Estimated by a model fitted to DFT

Crystal  Method  Remark  Result
film of monoclinic NbTe2 (20-1) on hexagonal Co (0001)  estimated r²SCAN+rVV10  -  work per unit area to separate the interface into two free surfaces 1.37 J m-2
Fm-3m La(100) on P63/mmc Hf(10-10)  estimated r²SCAN+rVV10  -  work per unit area to separate the interface into two free surfaces 2.61 J m-2
film of cubic Cu3TaS4 (110) on SiC (110) [F-43m]  estimated r²SCAN+rVV10  -  work per unit area to separate the interface into two free surfaces 1.39 J m-2
film of 413 MAX phase AlTi4N3 (0001) on hexagonal Re (10-10)  estimated r²SCAN+rVV10  -  work per unit area to separate the interface into two free surfaces 5.37 J m-2
Cmc21 WP2(010) on Immm K2PtS2(011)  estimated r²SCAN+rVV10  this method failed a lab check: work of separation  work per unit area to separate the interface into two free surfaces 0.41 J m-2
film of orthorhombic ZrGe2 (010) on hexagonal Re (0001)  estimated r²SCAN+rVV10  -  work per unit area to separate the interface into two free surfaces 3.95 J m-2
TiN (001)–Ti-terminated 211 MAX-structured Ti2GaC (0001) interface  estimated r²SCAN+rVV10  this method has passed no lab check, and failed one on pairs that react  reversible work per unit area to separate the interface into two free surfaces 2.99 J m-2
film of marcasite-type NiSb2 (101) on cubic Na2Se (110)  estimated r²SCAN+rVV10  this method failed a lab check: work of separation  work per unit area to separate the interface into two free surfaces 0.5 J m-2
Pm-3m BaNbO3(100) on P4/mmm FePt(100)  estimated r²SCAN+rVV10  -  work per unit area to separate the interface into two free surfaces 2.79 J m-2
film of orthorhombic Fe3C (010) on cubic ScPt (110)  estimated r²SCAN+rVV10  -  work per unit area to separate the interface into two free surfaces 3.35 J m-2
film of bcc Mo (100) on orthorhombic RuSb2 (101)  estimated r²SCAN+rVV10  this method failed a lab check: work of separation  work per unit area to separate the interface into two free surfaces 3.33 J m-2
Ce (111)–calcite-structured MgCO3 (10−14) interface  estimated r²SCAN+rVV10  this method failed a lab check: a work of adhesion's change between two substrates  reversible work per unit area to separate the interface into two free surfaces 0.82 J m-2
film of MAX-phase Zr2InN (10-10) on fluorite-type NiSi2 (111)  estimated r²SCAN+rVV10  -  work per unit area to separate the interface into two free surfaces 1.9 J m-2
P-4m2 InGaAs2(001) [zincblende (100)] on P4/nmm PrOCl(001)  estimated r²SCAN+rVV10  -  work per unit area to separate the interface into two free surfaces 0.46 J m-2
film of cubic ScB12 (110) on orthorhombic ZrSi (001)  estimated r²SCAN+rVV10  -  work per unit area to separate the interface into two free surfaces 3.29 J m-2
film of C15 HfMo2 (111) on WC-type ZrTe (10-11)  estimated r²SCAN+rVV10  -  work per unit area to separate the interface into two free surfaces 3.4 J m-2
I4/mmm WSi2(001) on I4/m Nb4N5(001)  estimated r²SCAN+rVV10  -  work per unit area to separate the interface into two free surfaces 2.15 J m-2
Fm-3m Co2MnGa(110) on Pnma PrScO3(100)  estimated r²SCAN+rVV10  this method failed a lab check: work of separation  work per unit area to separate the interface into two free surfaces 2.04 J m-2
Fm-3m PtIn2(110) on Pm-3m RbCaF3(100)  estimated r²SCAN+rVV10  this method failed a lab check: work of separation  work per unit area to separate the interface into two free surfaces 0.53 J m-2
film of cubic ZrRh3 (111) on hexagonal Ta2AlC (0001)  estimated r²SCAN+rVV10  -  work per unit area to separate the interface into two free surfaces 5.59 J m-2
film of cubic SrHg (111) on cubic Na2Se (110)  estimated r²SCAN+rVV10  this method failed a lab check: work of separation  work per unit area to separate the interface into two free surfaces 0.73 J m-2
film of Heusler Co2MnGe (110) on 2H-AgAlO2 (10-10)  estimated r²SCAN+rVV10  this method failed a lab check: work of separation  work per unit area to separate the interface into two free surfaces 1.49 J m-2
film of η′-Cu6Sn5 (100) on tetragonal InGaP2 (100) [zincblende (110)]  estimated r²SCAN+rVV10  this method failed a lab check: work of separation  work per unit area to separate the interface into two free surfaces 1.19 J m-2
film of perovskite Ti3AlC (111) on hexagonal Zr (0001)  estimated r²SCAN+rVV10  -  work per unit area to separate the interface into two free surfaces 4.6 J m-2
Cd (0001)–Fe2P-structured Pd2Si (10−11) interface  estimated r²SCAN+rVV10  this method has passed no lab check, and failed one on pairs that react  reversible work per unit area to separate the interface into two free surfaces 1.95 J m-2
Co (0001)–scheelite-structured HfGeO4 (112) interface  estimated r²SCAN+rVV10  this method failed a lab check: a work of adhesion's change between two substrates  reversible work per unit area to separate the interface into two free surfaces 1.9 J m-2
film of cubic Rb2Se (110) on tetragonal AgAuF4 (110)  estimated r²SCAN+rVV10  -  work per unit area to separate the interface into two free surfaces 1.2 J m-2
film of β′-NbRu (110) on half-Heusler LiAlSi (100)  estimated r²SCAN+rVV10  this method failed a lab check: work of separation  work per unit area to separate the interface into two free surfaces 3.56 J m-2
Fm-3m Rh(110) on I41/a SrZnF4(101)  estimated r²SCAN+rVV10  this method failed a lab check: work of separation  work per unit area to separate the interface into two free surfaces 1.2 J m-2
film of trigonal SrSb2O6 (10-12) on tetragonal SnO (001)  estimated r²SCAN+rVV10  -  work per unit area to separate the interface into two free surfaces 0.74 J m-2
Mo (110)–rhombohedral MoB2-structured MoB2 (10−14) interface  estimated r²SCAN+rVV10  this method has passed no lab check, and failed one on pairs that react  reversible work per unit area to separate the interface into two free surfaces 4.39 J m-2
film of antifluorite Ir2P (110) on cubic ZnAl2O4 (110)  estimated r²SCAN+rVV10  this method failed a lab check: work of separation  work per unit area to separate the interface into two free surfaces 1.36 J m-2